crystal & method & remark & predicted Tauc gap [eV] \\
\hline
non-crystalline Al-La-O-N (cation ratio Al:La = 58:42, N/(N+O) = 0.23) & ML-r²SCAN with HSE06's shift & a learned potential made the glass; this method failed a lab check & 4.11 \\